These calculated values have been blurred a little, so none is exact

With approximate r²SCAN, we obtain for O migration by the interstitial mechanism in CoSi2 [Fm-3m] (fluorite-type) an E_mig for 3D diffusion of 1.44 eV. With approximate HSE, we obtain for the S_O–K_i center in α-quartz SiO2 (remark: S_O–K_i(+2) is lower with its parts further apart; S_O–K_i(+1) is lower with its parts further apart) a trap level Et − Ev (+1/+2) of 1.03 eV. With approximate HSE, we obtain for the La_Hf–Va_O center in ferroelectric orthorhombic HfO2 a pairing energy (La_Hf[-1] + Va_O[-2] → (La_Hf–Va_O)[-3], positive means attraction) of 0.23 eV. Calculations on the C_S–Ti_Mo center in 2H-MoS2 [No. 194] with approximate HSE yield a pairing energy (C_S[0] + Ti_Mo[0] → (C_S–Ti_Mo)[0], positive means attraction) of 0.24 eV.